{"formula": "P63/mmc MoTe2(0001) on P63/mmc V2AlC(0001)", "xc": "ML-r²SCAN+rVV10", "remark": "this method failed a lab check", "work of separation [J/m²]": 1.83}
{"formula": "(100) cubic Sr₃PbSe₄ surface", "sg": "Pm3̄m, No. 221", "xc": "an ML model of the study of adsorption in HSE06+D4 (starting from r²SCAN+rVV10's structures)", "adsorption energy of CO by HSE06+D4 [eV]": -0.26}
{"formula": "amorphous Si₀.₈₁B₀.₁₆Ge₀.₀₃Ox", "xc": "ML-r²SCAN+rVV10", "remark": "a learned potential made the glass", "density [g/cm³]": 2.19}
{"formula": "(110) tetragonal Mn₃Pt surface", "sg": "I4/mmm, No. 139", "xc": "ML-RPBE", "adsorption energy of O by RPBE [eV]": -0.91}
{"formula": "monoclinic Ca₆Mg₂Sn₃Ge₃Te₁₄", "sg": "C2, No. 5", "case": "Sn self-interstitial", "xc": "ML-r²SCAN with HSE06 band edges", "remark": "further charges may be stable", "transition level above valence band (0/-1) [eV]": 0.71}
{"formula": "(111̄) monoclinic Cu₅P surface", "sg": "C2/m, No. 12", "xc": "ML-r²SCAN", "surface energy [J/m²]": 1.17}
{"formula": "monoclinic Ba₂SrScSb₃", "sg": "P2₁/c, No. 14", "xc": "ML-r²SCAN+rVV10", "mean electron effective mass [electron masses]": 1.54}
{"formula": "amorphous SiO2/HfO2 with an oxide layer of 50% Al and 50% V", "xc": "ML-r²SCAN", "remark": "a learned potential made the glass; this method failed a lab check; the HfO2 is largely crystalline", "threshold shift [V]": 0.029}
{"formula": "Rh2Si on AlAs(001)", "xc": "ML-r²SCAN", "interface energy [J/m²]": 0.96}
{"formula": "tetragonal cesium perchlorate", "sg": "I4̄, No. 82", "case": "temperature: 300 K", "xc": "ML-r²SCAN", "isotopically pure lattice thermal conductivity [W/(m K)]": 0.75}
{"formula": "B₂₇-TiB(001) grown on kagome CoSn(202̄1)", "xc": "ML-r²SCAN+rVV10", "remark": "this method failed a lab check", "work of separation [J/m²]": 3.67}
{"formula": "(001) tetragonal ZnGeSb₂ surface", "sg": "I4̄2d, No. 122", "case": "from the bulk band edges", "xc": "ML-HSE06", "ionization potential [eV]": 4.70}
{"formula": "(112̄1) hexagonal Y₄RuZn surface", "sg": "P6̄2m, No. 189", "xc": "ML-r²SCAN", "work function [eV]": 3.14}
{"formula": "(101̄1) rhombohedral K₃Sr₂Te surface", "sg": "R3̄m, No. 166", "xc": "ML-r²SCAN+rVV10", "work function [eV]": 2.27}
{"formula": "orthorhombic SrCaAg₆", "sg": "Pmm2, No. 25", "xc": "ML-r²SCAN", "bulk modulus [GPa]": 55}
{"formula": "amorphous Al₀.₄₇Si₀.₃₆N₀.₁₃O₀.₀₄ (2.179 g/cc)", "xc": "ML-r²SCAN", "remark": "a learned potential made the glass", "static dielectric constant": 14.5}